Surrogate-model predictions

{"formula": "monoclinic HfO2", "case": "nitrogen–vacancy complex (N_O–V_Hf)", "xc": "surrogate HSE", "remark": "shallow levels aren't counted", "transition level above valence band (+1/-2) [eV]": 2.68}